ML-HSE06 + SOC predicts that AlAsP (P content 31.25%)/GeSn (Sn content 3.125%), pseudomorphic on Si0.75Ge0.25(110) (remark: this method failed a lab check) has an electron barrier from the first layer into the second of 0.13 eV. ML-HSE06 + SOC gives GaAs0.375Sb0.625/In0.5625Al0.4375As0.5625P0.4375 on InP(001) (remark: this method failed a lab check) an electron barrier from the first layer into the second of 0.08 eV. ML-HSE06 + SOC predicts that AlP/Hg0.6875Mg0.3125S0.125Se0.875 on GaAs(110) (remark: this method failed a lab check) has an electron barrier from the first layer into the second of -0.90 eV. ML-HSE06 + SOC gives SiGe (Ge content 81.25%)/SiGe (Ge content 28.125%), pseudomorphic on Ge(001) (remark: this method failed a lab check) an electron barrier from the first layer into the second of -0.55 eV. ML-HSE06 + SOC gives InGaAs (In content 62.5%)/In0.5625Al0.4375As0.625P0.375, pseudomorphic on InP(110) (remark: this method failed a lab check) an electron barrier from the first layer into the second of 0.57 eV. ML-HSE06 + SOC gives In0.0625Al0.0625Ga0.875N/In0.1875Al0.3125Ga0.5N, pseudomorphic on GaN(0001) (remark: this method failed a lab check) an electron barrier from the first layer into the second of -0.06 eV. ML-HSE06 + SOC predicts that Al0.5625Ga0.4375As0.6875P0.3125/GaAsP (P content 18.75%), pseudomorphic on In0.875Ga0.125P(001) (remark: this method failed a lab check) has an electron barrier from the first layer into the second of -0.21 eV. ML-HSE06 + SOC predicts that InGaAs (In content 93.75%)/InAlP (In content 93.75%), pseudomorphic on InAs(110) (remark: this method failed a lab check) has an electron barrier from the first layer into the second of 0.36 eV. ML-HSE06 + SOC predicts that GaAsSb (Sb content 62.5%)/GaSb, pseudomorphic on Ge(110) (remark: this method failed a lab check) has an electron barrier from the first layer into the second of 0.01 eV. ML-HSE06 + SOC gives In0.8125Ga0.1875As0.3125P0.6875/InAlP (In content 12.5%), pseudomorphic on GaSb(001) (remark: this method failed a lab check) an electron barrier from the first layer into the second of 0.28 eV. ML-HSE06 + SOC predicts that AlPSb (Sb content 6.25%)/GaAs, pseudomorphic on InAs(110) (remark: this method failed a lab check) has an electron barrier from the first layer into the second of -0.41 eV. ML-HSE06 + SOC gives GaAs/ZnSeTe (Te content 6.25%), pseudomorphic on Ge(110) (remark: this method failed a lab check) an electron barrier from the first layer into the second of 0.08 eV. ML-HSE06 + SOC gives InP/In0.5Al0.5As0.75Sb0.25, pseudomorphic on Al0.875Ga0.125Sb(001) (remark: this method failed a lab check) an electron barrier from the first layer into the second of 0.23 eV. ML-HSE06 + SOC gives GaAs/MgSSe (Se content 12.5%), pseudomorphic on GaAs(110) (remark: this method failed a lab check) an electron barrier from the first layer into the second of 0.49 eV. ML-HSE06 + SOC gives GaSb/AlAsSb (Sb content 75%), pseudomorphic on In0.375Ga0.625Sb(001) (remark: this method failed a lab check) an electron barrier from the first layer into the second of 0.37 eV. ML-HSE06 + SOC gives GaAs/In0.125Al0.625Ga0.25As, pseudomorphic on ZnSe(110) (remark: this method failed a lab check) an electron barrier from the first layer into the second of 0.22 eV. ML-HSE06 + SOC gives GaSb/In0.5625Al0.4375As0.5Sb0.5 on GaSb(110) (remark: this method failed a lab check) an electron barrier from the first layer into the second of -0.14 eV. ML-HSE06 + SOC gives InAlAs (In content 87.5%)/InGaP (In content 68.75%), pseudomorphic on InP(001) (remark: this method failed a lab check) an electron barrier from the first layer into the second of 0.37 eV. ML-HSE06 + SOC gives InAs/In0.125Al0.375Ga0.5As, pseudomorphic on Al0.125Ga0.875Sb(001) (remark: this method failed a lab check) an electron barrier from the first layer into the second of 0.52 eV. ML-HSE06 + SOC predicts that InAlAs (In content 31.25%)/In0.5Al0.1875Ga0.3125As, pseudomorphic on InP(001) (remark: this method failed a lab check) has an electron barrier from the first layer into the second of -0.61 eV. ML-HSE06 + SOC predicts that MgSTe (Te content 68.75%)/In0.6875Ga0.3125As0.6875P0.3125, pseudomorphic on InP(110) (remark: this method failed a lab check) has an electron barrier from the first layer into the second of -1.11 eV. ML-HSE06 + SOC predicts that AlAsP (P content 56.25%)/Al0.875Ga0.125As0.625Sb0.375, pseudomorphic on In0.875Ga0.125As(001) (remark: this method failed a lab check) has an electron barrier from the first layer into the second of 0.48 eV. ML-HSE06 + SOC predicts that Zn0.5Cd0.5S/Hg0.125Zn0.875S0.0625Se0.9375 on Si0.84375Ge0.15625(110) (remark: this method failed a lab check) has an electron barrier from the first layer into the second of 0.09 eV. ML-HSE06 + SOC gives GaP0.375Sb0.625/Al0.1875Ga0.8125As on InP(110) (remark: this method failed a lab check) an electron barrier from the first layer into the second of -0.48 eV. ML-HSE06 + SOC gives Al0.75Ga0.25As0.875Sb0.125/AlAs, pseudomorphic on GaAs(001) (remark: this method failed a lab check) an electron barrier from the first layer into the second of -0.10 eV. ML-HSE06 + SOC predicts that Zn0.3125Cd0.6875S0.6875Te0.3125/InGaSb (In content 43.75%), pseudomorphic on InP(001) (remark: this method failed a lab check) has an electron barrier from the first layer into the second of 0.34 eV. ML-HSE06 + SOC gives ZnSSe (Se content 6.25%)/ZnSSe (Se content 25%), pseudomorphic on Zn0.5Mg0.5S(110) (remark: this method failed a lab check) an electron barrier from the first layer into the second of -0.01 eV. ML-HSE06 + SOC predicts that AlPSb (Sb content 75%)/InAsP (P content 25%), pseudomorphic on GaAs0.1875Sb0.8125(001) (remark: this method failed a lab check) has an electron barrier from the first layer into the second of -0.96 eV. ML-HSE06 + SOC gives In0.4375Ga0.5625P0.3125Sb0.6875/CdS0.0625Se0.9375 on AlAs0.375Sb0.625(001) (remark: this method failed a lab check) an electron barrier from the first layer into the second of -0.47 eV. ML-HSE06 + SOC gives GaAs/AlAsP (P content 81.25%), pseudomorphic on Al0.5Ga0.5P(001) (remark: this method failed a lab check) an electron barrier from the first layer into the second of -0.53 eV. ML-HSE06 + SOC predicts that Al0.125Ga0.875As0.0625P0.9375/Al0.125Ga0.875P on AlP(001) (remark: this method failed a lab check) has an electron barrier from the first layer into the second of -0.02 eV. ML-HSE06 + SOC predicts that GaAs0.3125Sb0.6875/AlSb on In0.625Ga0.375As0.375P0.625(001) (remark: this method failed a lab check) has an electron barrier from the first layer into the second of -0.01 eV.